Estimates, from a fitted model

# ML-estimated Vickers hardness [GPa]; ML-estimated heat conductivity [W/(m K)]; ML-estimated rigidity modulus [GPa]; ML-estimated bulk modulus B [GPa]; ML-estimated Debye temperature [kelvin]
B4 Co1 Er1 = 19.0 24.8 157 209 671
Nb4AlN3 = 4.22 16.5 123 243 513
Ir1 Ni3 Y1 = 6.2 15.2 67 170 325
Mg(HoTe2)2 = 2.05 1.48 17.3 42.5 180
W0.9Re0.1 = 8.0 54 163 330 376
KDy2Ag3Se5 = 1.29 0.69 22.8 48.7 204
Au2 Ta1 = 3.09 28.2 68 194 240
La2 O2 W1 = 7.0 7.0 54 117 287
Rh0.2Pd0.8 = 0.79 61 60 195 302
TlGa0.95In0.05Te2 = 1.07 0.54 14.4 22.4 146
Ni5.28Rh0.72 = 1.55 97 84 192 438
Ge1 Na1 O6 P1 Rb2 = 4.24 1.37 30.9 54 370
N1 Pd3 = 4.39 16.3 53 182 273
Ta0.8Ca0.2WC2 = 24.2 16.8 194 334 528
Al1 Tb2 = 2.76 4.77 28.5 56 224
Y0.9Ca0.1CrN3 = 10.3 6.4 85 154 561
Bi3 Nb1 O7 = 3.88 0.88 45.3 75 293
Al2 Ni1 = 7.5 91 55 122 491
NdFe0.69Pd1.31Si2 = 6.5 13.3 64 123 354
C3 La2 N6 = 5.2 4.45 34.6 83 364
Si2AuNCl8 = 1.13 1.09 4.36 9.5 134
Ta0.94Re0.06 = 2.78 33.5 78 211 269
YPd2Si = 6.2 9.4 44.8 127 279
Co3 Sc1 = 3.75 25.3 49.6 141 358
As1 K1 Li2 = 1.95 3.19 16.3 22.2 317
Hf0.1Zr0.9Sn2 = 3.50 22.6 57 94 300
Ce1 Co4 Er4 Si6 = 7.5 10.2 66 112 354
N1 Si1 = 14.8 101 78 87 672
Ta0.75Zr0.25Co = 10.4 19.1 73 208 326
Ga2Li2Si3Ti = 5.8 7.4 56 78 482
Al5 Ho3 O12 = 15.1 9.3 112 190 638
CdPtO3 (space group R-3c) = 7.7 7.2 63 191 340